## orthorhombic ScPd2Cu (space group Cmm2)
ML-r²SCAN results
intraband plasma frequency: 4.36 eV

## orthorhombic InGaGe2Te (space group Imma)
ML-r2SCAN+rVV10 results
intraband plasma frequency: 1.30 eV

## hexagonal Pd5GeSb (space group P6_3cm)
ML-r²SCAN results
intraband plasma frequency: 3.91 eV

## orthorhombic Sc2GaB6 (space group Pbam)
ML-r²SCAN results
intraband plasma frequency: 3.52 eV

## tetragonal V7In5Mo7W5 (space group I4/mmm)
ML-r²SCAN results
intraband plasma frequency: 2.88 eV

## trigonal Zr6Cd2Ga3Ni6Hg (space group P-3m1)
ML-r²SCAN results
intraband plasma frequency: 2.42 eV

## cubic Cr2RhAu (space group Fd-3m)
ML-r²SCAN results
intraband plasma frequency: 3.39 eV

## monoclinic NaMg3AlPb2 (space group Pm)
ML-r²SCAN results
intraband plasma frequency: 3.24 eV

## hexagonal Mg2ZnSn (space group P6_3/mmc)
ML-r²SCAN results
intraband plasma frequency: 4.76 eV

## rhombohedral Ta12Al3Ir8Rh (space group R-3)
ML-r²SCAN results
intraband plasma frequency: 2.62 eV

## monoclinic Na3ScNb2S6 (space group C2/m)
ML-r²SCAN results
intraband plasma frequency: 1.49 eV

## orthorhombic Nb7Tc2Sb6Rh9 (space group Amm2)
ML-r²SCAN results
intraband plasma frequency: 2.04 eV

## tetragonal Ag3PdBr8 (space group P-4m2)
ML-r2SCAN+rVV10 results
intraband plasma frequency: 1.81 eV

## trigonal W5CdB18 (space group P3m1)
ML-r²SCAN results
intraband plasma frequency: 2.87 eV

## trigonal Ba2SiMn6 (space group P-3m1)
ML-r²SCAN results
intraband plasma frequency: 1.75 eV

## monoclinic Hf3ZrCuSb3As2 (space group Cm)
ML-r²SCAN results
intraband plasma frequency: 2.90 eV

## orthorhombic Mg3ZnIn (space group Cmcm)
ML-r²SCAN results
intraband plasma frequency: 6.90 eV

## tetragonal SNi4Hf8 (space group I4/mmm)
ML-r²SCAN results
intraband plasma frequency: 2.37 eV

## hexagonal Mg3Ge5 (space group P6_3/mmc)
ML-r²SCAN results
intraband plasma frequency: 4.67 eV

## rhombohedral Th3Al12Cu5Pt30 (space group R3)
ML-r²SCAN results
intraband plasma frequency: 2.43 eV

## tetragonal ScTi2In4 (space group P4_2/nmc)
ML-r²SCAN results
intraband plasma frequency: 2.57 eV

## orthorhombic La12Co5Se (space group Immm)
ML-r²SCAN results
intraband plasma frequency: 1.73 eV

## monoclinic RhBe5 (space group P2_1/m)
ML-r²SCAN results
intraband plasma frequency: 4.45 eV

## orthorhombic Nb3Ru5 (space group Cmmm)
ML-r²SCAN results
intraband plasma frequency: 4.50 eV

## SrY4Zn4In4Ag (space group Fm-3m)
ML-r²SCAN results
intraband plasma frequency: 2.83 eV

## orthorhombic TaAl3Co5Cu5Ir6 (space group Cmmm)
ML-r²SCAN results
intraband plasma frequency: 3.47 eV

## tetragonal La2Zn4B3Ge (space group P-4m2)
ML-r²SCAN results
intraband plasma frequency: 3.85 eV

## orthorhombic SrAuAl2 (space group Cmcm)
ML-r²SCAN results
intraband plasma frequency: 4.36 eV

## Nb6InSn (space group Amm2)
ML-r²SCAN results
intraband plasma frequency: 3.07 eV

## orthorhombic Pd6Cu5Te (space group Immm)
ML-r²SCAN results
intraband plasma frequency: 4.18 eV

## rhombohedral Pa8SiBi3Te4 (space group R-3m)
ML-r2SCAN+rVV10 results
intraband plasma frequency: 1.98 eV

## tetragonal Ca4Cu3Ag (space group P4/mmm)
ML-r²SCAN results
intraband plasma frequency: 5.82 eV